Estimated by a model fitted to DFT

α-quartz SiO2, lithium substituting for silicon paired with substitutional magnesium on the silicon sublattice / estimated HSE06 / binding energy when E_F lies at the conduction band's bottom: -3.21 eV
4H-SiC, single Cu interstitial next to a single P atom replacing C / ML-predicted HSE06 (remark: shallow levels aren't counted) / ε(+2/0) above the valence band maximum: 2.13 eV
hexagonal La2O3, vacancy-mediated P_O (V_O partner), q = -1 / ML-predicted r2SCAN / rate-limiting migration barrier: 2.86 eV
bixbyite In2O3 (space group Ia-3), one Be atom in place of a host In atom adjacent to substitutional Zn on the In site / ML-estimated HSE06 / binding energy with pair and constituents neutral: 1.09 eV
wurtzite GaN, Ru interstitial carrying total charge +4 / ML-estimated r2SCAN / activation energy for migration: 2.14 eV
HfO2 (space group Pca21), Br on O's site next to Lu on Hf's site / estimated HSE06 / binding energy with the Fermi level at the conduction band's bottom: 0.21 eV
theta-Al2O3, substitutional Mg on the Al sublattice beside C substituting for Al / estimated HSE06 / binding energy for E_F pinned at the valence band's top: 0.6 eV
HfZrO4 (space group Pc), Lu_Hf-Na_Zr pair, an ordered alloy / ML-estimated HSE06 / binding energy of the complex formed via Lu_Hf(+1) + Na_Zr(+1) → Lu_Hf–Na_Zr(+2): 0.72 eV